post-aragonite BaCO₃, nitrogen atom occupying an oxygen lattice site by ML-r²SCAN with HSE06 band edges (remark: further charges may be stable) → (−/0) thermodynamic transition level above the valence band edge 2.86 eV
Pt(111) on MoB(110) (α-MoB structure) by ML-r²SCAN+rVV10 (remark: this method failed a lab check) → W_sep 4.23 J m⁻²